Crystal	Method	Remark	E$_{c}$ − E$_{F}$ at the interface [eV]
ErGa$_{3}$/InAs(110)	ML-r²SCAN with HSE06 band edges	this method failed a lab check; 4f levels left out	-0.54
ScGa$_{3}$/GaAs(110)	ML-r²SCAN with HSE06 band edges	this method failed a lab check	0.51
ZrNi$_{2}$Ga/AlN(10$\bar{1}$0)	ML-r²SCAN with HSE06 band edges	this method failed a lab check	2.62
NbNi$_{3}$/Ge(001)	ML-r²SCAN with HSE06 band edges	this method failed a lab check	0.54
V$_{3}$Ir/ZnS(110)	ML-r²SCAN with HSE06 band edges	this method failed a lab check	1.22
Sc$_{5}$Sn$_{3}$/SiGe(110)	ML-r²SCAN with HSE06 band edges	this method failed a lab check	0.50
V$_{4}$As$_{3}$/SiGe(001)	ML-r²SCAN with HSE06 band edges	this method failed a lab check	0.74
InBi/diamond(111)	ML-r²SCAN with HSE06 band edges	this method failed a lab check	4.10
VPt$_{3}$/AlGaN$_{2}$(10$\bar{1}$0)	ML-r²SCAN with HSE06 band edges	this method failed a lab check	1.85
Y$_{2}$Au/ZnO(10$\bar{1}$0)	ML-r²SCAN with HSE06 band edges	this method failed a lab check	-0.22
ZrBi/Si(001), with interfacial S	ML-r²SCAN with HSE06 band edges	this method failed a lab check	0.23
Ta3B4 on Ge(001)	ML-r²SCAN with HSE06 band edges	this method failed a lab check	0.63
LaRu$_{2}$/3C-SiC(001)	ML-r²SCAN with HSE06 band edges	this method failed a lab check	0.50
ScAl$_{3}$/AlGaAs$_{2}$(001)	ML-r²SCAN with HSE06 band edges	this method failed a lab check	0.68
Os on β-Ga2O3(001)	ML-r²SCAN with HSE06 band edges	this method failed a lab check	1.08
RuB$_{2}$/GaN(10$\bar{1}$0)	ML-r²SCAN with HSE06 band edges	this method failed a lab check	0.63